# Estimates from a network trained on simulations

ML-r²SCAN run on Y2MgO4 [C2, No. 5] finished: m* (hole polaron) = 9 m_e